Machine-learning estimates, not calculations

ML-predicted HSE06 predicts that substitutional Br on the O site in the first coordination shell of a single Be atom replacing Ti in anatase TiO2 (space group I41/amd) (remark: shallow levels aren't counted) has a transition level for +3/+1 relative to the VBM of 1.16 eV.